Machine-learned estimates follow: all values approximate what the named method would give, and none is a calculation or measurement. Some random noise has been added.

With exchange and correlation described by ML-estimated r2SCAN, the minimum segregation energy (interface minus semiconductor interior, at the most favourable site) for one Cl atom in an interstitial position at the buried interface of ZrCu5-covered Si(111) (remark: an idealized interface) is -1.6 eV.
The ML-estimated r2SCAN functional places the solute segregation energy (energy with the dopant at its preferred interface site less that with it in the semiconductor) for the Ni_i defect at the interface of Ni3Ge on Si(111) (remark: an idealized interface) at -1.77 eV.
With the ML-estimated HSE06 functional, the pair dissociation energy (energy needed to split the neutral pair into isolated neutral defects) for Si (Fd-3m) with C on the Si sublattice sitting right next to Pt at an interstitial site works out to about 0.5 eV.
We report the ML-estimated r2SCAN segregation energy per atom (most stable interface position minus a position inside the semiconductor) for the Cl_i defect placed at the amorphous Nb2O5-on-Si(001) interface (remark: an idealized interface; a learned potential made the glass) as about -5.4 eV.
For TiN(001) on MoB(112) (α-MoB structure) with B at 5.2 atoms per nm² where the two meet (remark: this method has passed no lab check, and failed one on pairs that react), the ML-estimated r2SCAN+rVV10 relaxed work of adhesion is 2.58 J/m2.
Here the pair binding energy (energy of the isolated neutral defects minus that of the neutral pair) for one C atom in place of a host Ge atom with N substituting for O as its nearest neighbour in rutile GeO2 is given by ML-estimated HSE06 as about 1.8 eV.
Property: pair binding strength (energy by which the neutral pair lies below its separate neutral constituents); system: zinc-blende AlAs containing the Cu_Al substitutional defect and substitutional Cl on the As site as nearest neighbours; ML-estimated HSE06 value: 2.7 eV.
System: the Li interstitial and S occupying one As site in adjacent positions in the zinc-blende GaAs lattice; functional: ML-estimated HSE06; neutral binding energy (referenced to the two isolated neutral defects, positive if pairing is favoured): about 0.50 eV.
For the segregation energy (final minus initial energy as the dopant leaves the semiconductor interior for the best interface site) for interstitial Au at an interface site in the Zn (hcp)/Si(110) stack (remark: an idealized interface), the ML-estimated r2SCAN value is about -3.02 eV.
We report the ML-estimated HSE06 complex binding energy (sum of the two neutral formation energies minus that of the neutral pair) for Br occupying one Si site with Na on a host lattice site as its nearest neighbour in Si (Fd-3m) as about 3.4 eV.
ML-estimated r2SCAN | the CuZn/Si(111) interface with one Ga atom in place of a host Si atom (remark: an idealized interface) | solute segregation energy (energy with the dopant at its preferred interface site less that with it in the semiconductor) | -0.8 eV
ML-estimated HSE06 | an extra Cu atom between lattice sites trapped by a monovacancy with three Be substituted in its first shell in Ge (Fd-3m) | trap binding energy (last interstitial only, all species neutral, positive if trapped) | 2.0 eV
The segregation energy per dopant atom for Ni at an interstitial site placed at the Rh2P-on-SiGe(110) interface (remark: an idealized interface), according to ML-estimated r2SCAN, is -1.6 eV.
If ML-estimated HSE06 is used for one Ca atom in place of a host Ge atom as a nearest neighbour of the W_Ge substitutional defect in Ge (Fd-3m), the resulting complex binding energy (sum of the two neutral formation energies minus that of the neutral pair) is about 2.0 eV.
In this work, the segregation energy (minimum dopant energy over interface sites minus its energy within the semiconductor) for interstitial B at the boundary between Si(111) and a film of Gd5Si3 (relaxed from COD 1533596) (remark: an idealized interface) at the ML-estimated r2SCAN level is -4.0 eV.
